Estimated by a model fitted to DFT

face-centered cubic Ni(100)/sodalite-type Ca₄Al₆O₁₃(100) junction
functional: ML-estimated r²SCAN+rVV10
remark: this method failed a lab check: work of separation
ideal work of separation: 0.86 J m⁻²

cubic LaMg₂(111)/face-centered cubic Pd(111) junction
functional: ML-estimated r²SCAN+rVV10
ideal work of separation: 4.06 J m⁻²

FeB-type TiB(001)/A15 Cr₃Si(100) junction
functional: ML-estimated r²SCAN+rVV10
ideal work of separation: 4.85 J m⁻²

NaCl-type ThSe(100)/B2 YbIn(100) junction
functional: ML-estimated r²SCAN+rVV10
ideal work of separation: 1.29 J m⁻²

NiAs-type RhTe(101̄0)/orthorhombic LaInO₃(001) junction
functional: ML-estimated r²SCAN+rVV10
remark: this method failed a lab check: work of separation
ideal work of separation: 0.72 J m⁻²

tetragonal Nb₃B₂(100)/trigonal ZrS₂(0001) junction
functional: ML-estimated r²SCAN+rVV10
remark: this method failed a lab check: work of separation
ideal work of separation: 1.91 J m⁻²

monoclinic TiS₃(001)/cubic KBr(100) junction
functional: ML-estimated r²SCAN+rVV10
ideal work of separation: 0.25 J m⁻²

Im-3m Mo(110) on I41/amd Sn(101)
functional: ML-estimated r²SCAN+rVV10
ideal work of separation: 3 J m⁻²

P42/mnm TaO2(110) on Cmcm Pd3S(001)
functional: ML-estimated r²SCAN+rVV10
ideal work of separation: 1.54 J m⁻²

cubic TiC(100)/tetragonal ThOTe(001) junction
functional: ML-estimated r²SCAN+rVV10
remark: this method failed a lab check: work of separation
ideal work of separation: 0.43 J m⁻²

cubic BaS(100)/orthorhombic Ag₂SiO₃(001) junction
functional: ML-estimated r²SCAN+rVV10
ideal work of separation: 1.21 J m⁻²

B2 PrHg(110)/orthorhombic Y₄C₅(010) junction
functional: ML-estimated r²SCAN+rVV10
ideal work of separation: 2.05 J m⁻²